ML estimates for real and hypothetical materials (not first-principles results).

Formula	Symmetry	System	Theory	Remark	Result
Al₃YN₄	#8	zirconium incorporated on the yttrium sublattice	ML-r2SCAN with HSE06 band edges	further charges may be stable	(+1/0) donor level above the valence band 3.39 eV
Al2CrS4	Fd-3m	(210) surface	ML-DFT (r2SCAN)	-	O adsorption energy (r2SCAN) -0.28 eV
glassy S-Al-Se-Si (27 at.% Al, 26 at.% Se and 18 at.% Si, balance S)	-	-	ML-r2SCAN+rVV10	a learned potential made the glass	energy of formation -0.78 eV per atom
interface between ScRh₃ and 3C-SiC(110)	-	-	ML-DFT (r2SCAN)	-	areal energy density of the interface 1.28 J/m²